Estimates, from a fitted model

# ML-estimated fundamental band gap [electronvolts]; ML-estimated average volume per atom [Å³]; ML-estimated room-temperature thermal conductivity [W/(m K)]; ML-estimated Debye temperature [K]
potassium gallium disulfide: 3.65 25 2.8 250
K4Ga4Ge19: 0.86 24 7.0 270
GePdSi14 (Imma): 0.69 18.1 13 510
CaCuSF: 3.23 15.5 2.0 380
La4Se7S0.85O0.15 (P1, No. 1): 1.26 26 0.9 250
Li3MoBrO4 (Pnma, No. 62): 4.33 14.9 2.0 320
KYMn3Se3S2: 1.71 24 1.8 230
EuSbO4: 3.71 13.0 6.2 410